Pnma NdRhO3(100) on F-43m AlAs(100), fit 2 by ML-r2SCAN+rVV10 with HSE06 band edges (remark: 4f levels left out) => valence offset (film less substrate) -0.7 eV
I-42m Cu2HgSiTe4(001) on P4/nmm LaOF(100) by ML-r2SCAN+rVV10 with HSE06 band edges => valence offset (film less substrate) 2.4 eV
ZnAl$_{2}$S$_{4}$(111) [Fd-3m]/La$_{2}$Si$_{2}$O$_{7}$(001) [P2$_{1}$/c] heterostructure by ML-r2SCAN+rVV10 with HSE06 band edges => valence offset (film less substrate) 2.0 eV
LiRhO$_{2}$(0001) [R-3m]/MoSe$_{2}$(0001) [P6$_{3}$/mmc] heterostructure by ML-r2SCAN+rVV10 with HSE06 band edges => valence offset (film less substrate) 0.0 eV
La$_{2}$O$_{2}$Te(103) [I4/mmm]/Zn$_{2}$SnO$_{4}$(100) [Imma] [spinel (110)] heterostructure by ML-r2SCAN+rVV10 with HSE06 band edges => valence offset (film less substrate) 2.2 eV
LaTaO$_{4}$(001) [P2$_{1}$/c]/HfO$_{2}$(100) [P4$_{2}$/nmc] heterostructure by ML-r2SCAN+rVV10 with HSE06 band edges => valence offset (film less substrate) 0.0 eV
KPrO$_{2}$(10-14) [R-3m]/NaCl(100) [Fm-3m] heterostructure by ML-r2SCAN+rVV10 with HSE06 band edges (remark: 4f levels left out) => valence offset (film less substrate) 1.9 eV
P2/c GdTaO4(001) on P63/mmc MoSe2(0001), fit 2 by ML-r2SCAN+rVV10 with HSE06 band edges (remark: 4f levels left out) => valence offset (film less substrate) -3.0 eV
SiGe(110) [F-43m]/MoTe$_{2}$(0001) [P6$_{3}$/mmc] heterostructure by ML-r2SCAN+rVV10 with HSE06 band edges => valence offset (film less substrate) 0.4 eV
TlInS$_{2}$(0001) [P6$_{3}$/mmc]/InGaO$_{3}$(0001) [P6$_{3}$/mmc] heterostructure by ML-r2SCAN+rVV10 with HSE06 band edges => valence offset (film less substrate) 3.4 eV
IrF$_{3}$(10-14) [R-3c]/Ge(100) [Fd-3m] heterostructure, fit 2 by ML-r2SCAN+rVV10 with HSE06 band edges => valence offset (film less substrate) -0.9 eV
InI(001) [Cmcm]/BeTe(111)B [F-43m] heterostructure, fit 2 by ML-r2SCAN+rVV10 with HSE06 band edges => valence offset (film less substrate) -0.1 eV
CaTe(100) [Fm-3m]/SiO$_{2}$(110) [I-42d] heterostructure by ML-r2SCAN+rVV10 with HSE06 band edges => valence offset (film less substrate) 4.3 eV
BaMg$_{2}$Bi$_{2}$(10-11) [P-3m1]/MoSe$_{2}$(0001) [P6$_{3}$/mmc] heterostructure, fit 2 by ML-r2SCAN+rVV10 with HSE06 band edges => valence offset (film less substrate) 1.5 eV
ZnSiO$_{3}$(100) [C2/c]/AlInN$_{2}$(010) [Pmc2$_{1}$] [wurtzite (10-10)] heterostructure by ML-r2SCAN+rVV10 with HSE06 band edges => valence offset (film less substrate) -1.8 eV
R-3m Bi2Se3(0001) on Pnma CAsTe(001) by ML-r2SCAN+rVV10 with HSE06 band edges => valence offset (film less substrate) -0.7 eV
P63/mmc MoS2(0001) on I4/mmm Ba4As2O(001) by ML-r2SCAN+rVV10 with HSE06 band edges => valence offset (film less substrate) -0.9 eV
InS(100) [Pnnm]/NaMgF$_{3}$(001) [Pnma] heterostructure by ML-r2SCAN+rVV10 with HSE06 band edges => valence offset (film less substrate) 3.7 eV
Cs$_{2}$P$_{3}$(100) [Fmmm]/CuGaS$_{2}$(110) [I-42d] heterostructure by ML-r2SCAN+rVV10 with HSE06 band edges => valence offset (film less substrate) 1.2 eV
Li$_{2}$S(110) [Fm-3m]/HfSe$_{2}$(0001) [P-3m1] heterostructure by ML-r2SCAN+rVV10 with HSE06 band edges => valence offset (film less substrate) -0.2 eV
P-421m AgYTe2(001) on P21/m Zn3Mo2O9(001) by ML-r2SCAN+rVV10 with HSE06 band edges => valence offset (film less substrate) 2.9 eV
CaTiO$_{3}$(010) [Pnma]/BaO$_{2}$(001) [I4/mmm] heterostructure, fit 2 by ML-r2SCAN+rVV10 with HSE06 band edges => valence offset (film less substrate) -0.7 eV
BaPbO$_{3}$(001) [Imma]/BaTiO$_{3}$(11-20) [R3m] heterostructure by ML-r2SCAN+rVV10 with HSE06 band edges => valence offset (film less substrate) 0.2 eV
MgCO$_{3}$(10-14) [R-3c]/Lu$_{2}$SiO$_{5}$(20-1) [C2/c] heterostructure by ML-r2SCAN+rVV10 with HSE06 band edges => valence offset (film less substrate) -0.8 eV